ML estimates for real and hypothetical materials (not first-principles results):

monolayer InSe/TiN(100) interface
functional: ML-r2SCAN+rVV10
unrelaxed work of adhesion: 0.60 J/m^2